Surrogate-model predictions for known or invented materials (not simulated directly).

Crystal	Symmetry	System	Theory	Remark	Result
Be5S3Se2	I-4m2, #119	-	ML-r2SCAN	-	static dielectric constant 7.2
NiO5Te2	Pnma, #62	-	ML-HSE06, on the structure from r²SCAN+U	-	clamped-ion dielectric permittivity ε(∞) 4.18
amorphous Zn33As25Sb10Se32	-	-	ML-r²SCAN+rVV10	a learned potential made the glass	mass density ρm 5.09 g/cm^3
intermetallic ZnInSnPt3	R-3m, #166	-	ML-r²SCAN+rVV10, from the Fermi surface	-	mean free-carrier plasma frequency ωpl 6.20 eV
FePd(001) on an InPO4(010) substrate	-	-	ML-r²SCAN+rVV10 with HSE06 band edges	this method failed a lab check	electron injection barrier 1.35 eV
CaPS4Tl	P2_1/m, #11	-	ML-GW (G0W0@r²SCAN)	-	estimated VBM–CBM gap 3.76 eV
intermetallic V6Au7	R-3m, #166	-	ML-r2SCAN	-	estimated VBM–CBM gap 0.00 eV
intermetallic CoPt3Cu2	P6/mmm, #191	(11-22) facet	ML-r2SCAN	-	work function φ 5.06 eV
IrTe2 on 3C-SiC(110)	-	-	ML-r2SCAN	-	interfacial energy σ 1.88 J/m2
BiSe (bismuth monoselenide)	P6_3/mmc, #194	(10-10) facet	ML-r2SCAN	-	NH2 adsorption energy (r2SCAN) 0.44 eV
Gd3O14SbSi2Zn3	P321, #150	-	ML-r2SCAN	-	clamped-ion dielectric permittivity ε(∞) 3.62
Sn0.15625Ge0.84375/Si0.625Ge0.375 heterostructure, strained to In0.125Ga0.875As (110)	-	-	ML-HSE06 + spin-orbit coupling	this method failed a lab check	conduction band offset Ec(second layer) − Ec(first layer) -0.09 eV
In0.8125Ga0.1875P/Al0.375Ga0.625As0.625P0.375 heterostructure, strained to AlP (110)	-	-	ML-HSE06 + spin-orbit coupling	this method failed a lab check	conduction band offset Ec(second layer) − Ec(first layer) 0.31 eV
Se0.71Ga0.26Si0.03 glass	-	-	ML-r²SCAN with HSE06's shift	a learned potential made the glass; this method failed a lab check	estimated Eg (Tauc) 1.48 eV
a-Sc0.6Zr0.4O1.7–4H-SiC interface	-	-	ML-r²SCAN with hybrid band edges	a learned potential made the glass; this method failed a lab check	conduction band offset Ec(insulator) − Ec(semiconductor) 0.46 eV
CsH10NO5Se15	P2_1, #4	-	ML-r²SCAN+rVV10	-	modulus of elasticity in shear 6.2 GPa
Ag2Mo3F10	P21/c	-	ML-HSE06	-	estimated VBM–CBM gap 2.52 eV
potassium platinum silicide KPt6Si4	P6/mmm, #191	-	ML-r2SCAN	-	ħω_p 3.98 eV
CaC2 (calcium carbide)	P2, #3	(10-1) facet, from the bulk band edges	ML-r2SCAN	-	ionization potential 3.35 eV
Ir(111) on Al-ended Ta2AlC(0001) (211 MAX structure)	-	-	ML-r²SCAN+rVV10	this method failed a lab check	W_sep 5.11 J/m2
barium copper oxide Ba4Cu3O7	I-43m, #217	-	ML-r²SCAN+U	-	effective mass of holes 2.97 m₀
Hf0.61In0.22Al0.17Ox glass	-	-	ML-r²SCAN with HSE06's shift	a learned potential made the glass; this method failed a lab check	estimated Eg (Tauc) 4.59 eV
LuTaO4	P2/c	W on Ta's site	ML-DD-RSH-CAM	further charges may be stable	ε(0/−1) − Ev 5.15 eV
N5OTi6	C2/m, #12	(10-1) facet	ML-r2SCAN	-	work function φ 2.58 eV